# Approximate values from a learned model for known or invented materials

Sc4Sn2MoO13 in P21/c, monoclinic by ML-r²SCAN => high-frequency dielectric constant ε_∞ (r2SCAN) 5.00
Y2Pt3Si5 in Ibam, orthorhombic, neutral Pt vacancy (VPt), Pt-rich by ML-r²SCAN => energy of formation 2.58 eV